{"formula": "tetragonal AgLaAsO", "sg": "P4/nmm", "xc": "ML-DFT (r2SCAN)", "bulk modulus [GPa]": 73}